orthorhombic Bi2GaS4 in Pbam was studied in ML-r2SCAN+rVV10, where its cohesive energy E_c including the spin-orbit interaction equals 3.1 eV atom⁻¹.

monoclinic YTiRh2 in C2 was studied in ML-DFT (r2SCAN), where its ε_2^inter(1 eV) equals 36.

Within ML-DFT (r2SCAN), the (001) surface of Ca3Sn2O7 in Cm is found to have an occupied surface-state energy referenced to the valence band top of 0.39 eV.

tetragonal Sc4NiPd3 in P4/mmm was studied in ML-DFT (r2SCAN), where its hyperbolic bandwidth equals 0.00 eV.

cubic RbMgH3 in Pm-3m (at T = 300 K) was studied in ML-DFT (r2SCAN), where its phononic part of the thermal conductivity equals 10 W/mK.

Within ML-DFT (r2SCAN), rhombohedral MgTa4 in R-3m is found to have a Poisson's ratio of 0.34.

Within ML-DFT (r2SCAN), hexagonal Hf3Ag2Ga3 in P-62m is found to have a formation enthalpy with spin-orbit coupling of -0.2 eV atom⁻¹.

monoclinic Rb2SiS4 in C2/m was studied in ML-r2SCAN+rVV10, where its elastic stiffness constant C44 equals 9 GPa.